Estimates, from a fitted model

# ML-estimated refractive index; ML-estimated electronic permittivity
Be1 Sb2 Si1: 3.65, 12
Br6 Ge1 H8 N2: 1.78, 3.1
Y3Zr2I2N5: 2.70, 6.8
Se0.85S0.15: 2.85, 7.8
Ba0.31Sr0.38Ca0.0775Mg0.2325F2: 1.46, 2.1
sodium gadolinium tungstate (NaGdW2O8) [C2/c]: 2.02, 4.1
As3 Cd4 H12 Li3 O19: 1.65, 2.8
La2 Mn3 O6: 2.12, 4.6
Hf0.73Y0.27O1.94: 2.08, 4.3
C6 In1 N6 Na3: 1.44, 2.1
MnBCl4F3: 1.73, 3.0
KP0.95As0.05F6: 1.32, 1.8
Ba1 Ge2 O6 Zn1: 1.79, 3.2
Cd0.7Sr0.3F2: 1.50, 2.2
In1 O6 Rb1 Tb1 V1: 1.91, 3.6
F1 K3 Se1: 1.75, 3.0